Estimated by a model fitted to DFT

When cobalt diffusing interstitially in rocksalt MgO (doubly positive) is calculated with ML-estimated HSE06, the migration barrier is 0.57 eV. We ran estimated HSE06 on the complex formed by a beryllium-on-lanthanum substitution and a sodium-on-aluminum substitution in rhombohedral perovskite AlLaO₃ and found that its binding energy (positive if they attract) (Be_La(-1) + Na_Al(-1) → Be_La–Na_Al(-2)) is 0.99 eV. We ran surrogate r2SCAN on arsenic diffusing interstitially in ordered crystalline ZnGaInO₄ (singly negative) and found that its migration barrier is 0.72 eV. We ran ML-r2SCAN on the iodine–vacancy pair moving on the selenium sublattice in zincblende ZnSe (triply positive) and found that its migration barrier is 1.76 eV. When the complex formed by a germanium-on-tin substitution and a sulfur-on-oxygen substitution in rutile SnO₂ is calculated with ML-predicted HSE06 (remark: shallow levels aren't counted), the transition level below conduction band (+6/+4) is 2.31 eV. We ran ML-r2SCAN on chromium diffusing interstitially in α-quartz GeO₂ (net charge 0) and found that its migration barrier is 1.07 eV. We ran surrogate r2SCAN on F migration by the interstitial mechanism in GaSb in F-43m (zinc-blende, charge +1) and found that its migration barrier is 0.93 eV. When the complex formed by a carbon-on-oxygen substitution and a silicon-on-tin substitution in romarchite (SnO) is calculated with ML-predicted HSE06 (remark: shallow levels aren't counted), the transition level above valence band (+4/0) is 0.32 eV. We ran ML-predicted HSE06 on the complex formed by a zinc-on-silicon substitution and hydrogen at an interstitial site in 4H-SiC and found that its binding energy (positive if they attract) (Zn_Si(-2) + H_i(+1) → Zn_Si–H_i(-1)) is 2.33 eV. When the complex formed by a boron-on-silicon substitution and copper at an interstitial site in alpha-quartz SiO₂ in P3₂21 is calculated with estimated HSE06 (remark: shallow levels aren't counted), the transition level below conduction band (+1/0) is 5.04 eV. We ran estimated r2SCAN on Ga migration by the vacancy mechanism in BeO in P63mc (wurtzite, on Be's site, paired with a vacancy of Be, charge -1) and found that its migration barrier is 1.99 eV. We ran estimated HSE06 on As on N's site next to Sr on Ga's site in wurtzite GaN in P63mc and found that its binding energy (positive if they attract) (between neutral defects) is 0.32 eV.